Wherever a method is named below, the value is a machine-learned estimate of what it would give, not a calculation or measurement. Some random noise has been added.

Turning to a single Ru interstitial at the boundary between Si(110) and a film of SrSi (relaxed from COD 1538529) (remark: an idealized interface), the estimated r2SCAN segregation energy per dopant atom amounts to -1.90 eV.
For a single Ga2Mg2V defect in germanium, we find the estimated HSE06 overall cluster binding energy (all species neutral, positive when more stable than the fully separated parts) to be 3.7 eV.
For a system consisting of the Sn-on-Si substitution at the interface between NbB2 and Si(110) (remark: an idealized interface), the estimated r2SCAN segregation energy (minimum dopant energy over interface sites minus its energy within the semiconductor) is about -0.6 eV.
Property: relaxed film-substrate work of separation; system: the Al(111)/MoSi2(101) (molybdenum disilicide structure) junction incorporating S at 0.33 monolayer coverage (remark: this method has passed no lab check, and failed one on pairs that react); estimated r2SCAN+rVV10 value: about 1.1 J/m2.
If estimated r2SCAN is used for an extra Pt atom between lattice sites placed at the amorphous Al2Hf2O7-on-Si(001) interface (remark: an idealized interface; a learned potential made the glass), the resulting segregation energy per dopant atom is -0.7 eV.
With estimated HSE06, the pair dissociation energy (energy needed to split the neutral pair into isolated neutral defects) for SiGe, ordered as zinc blende (the real alloy is random) containing substitutional Y on the Si site and a single Be atom replacing Ge as nearest neighbours is 1.6 eV.
For a defect pair in fluorite CeO2 with Ba at a site normally held by Ce next to Zr on the Ce sublattice, estimated HSE06 gives the association energy (energy released on pairing, with all species neutral) as 3.0 eV.
In estimated HSE06, the stepwise interstitial binding energy associated with the defect in Si made by adding the Ni interstitial to the Ge2V cluster (remark: all defects neutral) is 3.7 eV.
Estimated neutral-state binding energy for Ba on the Ge sublattice and an extra Sc atom between lattice sites side by side in SiGe (F-43m) (estimated HSE06): 2.79 eV.
Note on the Ag_Ga substitutional defect and a single Fe interstitial side by side in InGaAs2: neutral-pair binding energy with estimated HSE06 is 1.2 eV.
For reference, the estimated HSE06 pair stabilization energy (energy saved by combining two neutral defects into a neutral complex) for the first-neighbour pair formed by the H-on-C substitution and Co at a site normally held by Si in SiC (P63mc) is 2.20 eV.
Entry for the complex formed when the S interstitial joins the dopant-decorated vacancy SnV in silicon: estimated HSE06 trapping energy (energy released when the neutral cluster binds one more neutral interstitial) = about 4.5 eV.
In this work, the segregation energy (dopant energy at the best interface site minus that inside the semiconductor) for interstitial H at the plane of contact between YIr and Si(001) (remark: an idealized interface) at the estimated r2SCAN level is -2.0 eV.
